Approximate values from a learned model (not first-principles results):

Formula  Symmetry  System  Method  Remark  Result
amorphous SiO2-Lu2O3 (molar ratio 81.7:18.3)  -  -  ML-r2SCAN meta-GGA  a learned potential made the glass  static relative permittivity 6.72
CuPt9Sb2  P4/mmm, tetragonal  (101) surface plane  ML-r2SCAN meta-GGA  -  E_surf 1.41 J m⁻²